Properties predicted by machine learning for materials that may not exist.

## AlZr₂F₁₁ (Ibam, #72)
ML-r2SCAN+U shifted to the HSE06 gap results
ideal solar cell efficiency for a 0.5 μm thick absorber with direct absorption only: 0.0 %

## YMg₂MnH₈ (P3̄m1, #164)
ML-r2SCAN shifted to the HSE06 gap results
ideal solar cell efficiency for a 0.5 μm thick absorber with direct absorption only: 4.7 %

## Ac₄RaS₇ (Cm, #8)
ML-r2SCAN shifted to the HSE06 gap results
ideal solar cell efficiency for a 0.5 μm thick absorber with direct absorption only: 1.6 %

## BaHgO₂ (P6₃22, #182)
ML-r2SCAN shifted to the HSE06 gap results
ideal solar cell efficiency for a 0.5 μm thick absorber with direct absorption only: 0.0 %

## CaThSe₂F₂ (P4mm, #99)
ML-r2SCAN shifted to the HSE06 gap results
ideal solar cell efficiency for a 0.5 μm thick absorber with direct absorption only: 12.5 %

## B38H34Br2S2Pd (P-1)
ML-r2SCAN+rVV10 shifted to the HSE06 gap results
ideal solar cell efficiency for a 0.5 μm thick absorber with direct absorption only: 2.5 %

## Cs₂Ca₂SCl₄ (P2₁2₁2₁, #19)
ML-r2SCAN+rVV10 shifted to the HSE06 gap results
ideal solar cell efficiency for a 0.5 μm thick absorber with direct absorption only: 0.0 %

## CaCoRuO₆ (P312, #149)
ML-r2SCAN+U shifted to the HSE06 gap results
ideal solar cell efficiency for a 0.5 μm thick absorber with direct absorption only: 27.8 %

## MgSe₂ (I4/mcm, #140)
ML-r2SCAN shifted to the HSE06 gap results
ideal solar cell efficiency for a 0.5 μm thick absorber with direct absorption only: 5.9 %

## Ba₃Fe₂Te₆ (C2/c, #15)
ML-r2SCAN+rVV10 shifted to the HSE06 gap results
ideal solar cell efficiency for a 0.5 μm thick absorber with direct absorption only: 26.1 %

## RbMgPO₄ (Pna2₁, #33)
ML-r2SCAN shifted to the HSE06 gap results
ideal solar cell efficiency for a 0.5 μm thick absorber with direct absorption only: 0.0 %

## Rb₂BeO₂ (C2/m, #12)
ML-r2SCAN shifted to the HSE06 gap results
ideal solar cell efficiency for a 0.5 μm thick absorber with direct absorption only: 0.0 %